Machine-learning estimates, not calculations

Cu(110)/La₂Pd₂O₅(100) stack / ML-predicted r2SCAN+rVV10 (remark: this method failed a lab check: work of separation) / work of separation 1.3 J/m²
ZrSi(001)/BaSb₂O₆(101̄1) stack / ML-predicted r2SCAN+rVV10 (remark: this method failed a lab check: work of separation) / work of separation 2.5 J/m²
SrPd₅(101̄0)/TiC(100) stack / ML-predicted r2SCAN+rVV10 / work of separation 2.5 J/m²
P-6m2 WN(10-10) on Fm-3m NaBr(110) / ML-predicted r2SCAN+rVV10 (remark: this method failed a lab check: work of separation) / work of separation 0.3 J/m²
AuSn₄(010)/RuTe₂(100) stack / ML-predicted r2SCAN+rVV10 (remark: this method failed a lab check: work of separation) / work of separation 0.9 J/m²
Pm-3m HoRh(100) on Fm-3m Th(111) / ML-predicted r2SCAN+rVV10 / work of separation 3.8 J/m²
Pnma ZrPtGe(001) on P63mc PbI2(0001) / ML-predicted r2SCAN+rVV10 (remark: this method failed a lab check: work of separation) / work of separation 0.6 J/m²
TaP(101)/K₂PtCl₆(111) stack / ML-predicted r2SCAN+rVV10 (remark: this method failed a lab check: work of separation) / work of separation 1 J/m²
Mn₂Au(001)/Zr₂Si(001) stack / ML-predicted r2SCAN+rVV10 / work of separation 3.4 J/m²
LaPb₃(100)/Ba₄As₂O(001) stack / ML-predicted r2SCAN+rVV10 (remark: this method failed a lab check: work of separation) / work of separation 1 J/m²
Pm-3n Nb3Ge(110) on Im-3m Na(110) / ML-predicted r2SCAN+rVV10 / work of separation 1.4 J/m²
cubic CdS(110)/ferroelectric orthorhombic HfO₂(110) stack / ML-predicted r2SCAN+rVV10 / work of separation 1 J/m²
Rh(100)/WSi₂(101) stack / ML-predicted r2SCAN+rVV10 / work of separation 5 J/m²
VB₂(101̄2)/LaS(100) stack / ML-predicted r2SCAN+rVV10 / work of separation 2.2 J/m²
MnAl(001)/Cr₂AlC(0001) stack / ML-predicted r2SCAN+rVV10 / work of separation 5.2 J/m²
Mo₃B₂(100)/HgCdTe₂(100) [zincblende (110)] stack / ML-predicted r2SCAN+rVV10 (remark: this method failed a lab check: work of separation) / work of separation 1.9 J/m²
Sn(100)/Ti₃AlC(110) stack / ML-predicted r2SCAN+rVV10 / work of separation 3.3 J/m²
V₂C(010)/Cs₂S(001) stack / ML-predicted r2SCAN+rVV10 (remark: this method failed a lab check: work of separation) / work of separation 1.3 J/m²
Nb₃Pt(110)/CuInTe₂(110) stack / ML-predicted r2SCAN+rVV10 (remark: this method failed a lab check: work of separation) / work of separation 2.6 J/m²
ScPd₃(100)/Pd(111) stack / ML-predicted r2SCAN+rVV10 / work of separation 4.2 J/m²
Sn(100) on BiOCl(001) (matlockite structure) / ML-predicted r2SCAN+rVV10 (remark: this method failed a lab check: a work of adhesion's change between two substrates) / work of separation 0.3 J/m²
Mo(110)/Re-terminated ReB₂(0001) (rhenium diboride structure) / ML-predicted r2SCAN+rVV10 (remark: this method has passed no lab check, and failed one on pairs that react) / work of separation 6.5 J/m²
BiFeO₃(112̄0)/HgCdTe₂(100) [zincblende (110)] stack / ML-predicted r2SCAN+rVV10 / work of separation 0.6 J/m²
Pm-3n V3Si(100) on Fm-3m Cs2TeCl6(100) / ML-predicted r2SCAN+rVV10 (remark: this method failed a lab check: work of separation) / work of separation 0.7 J/m²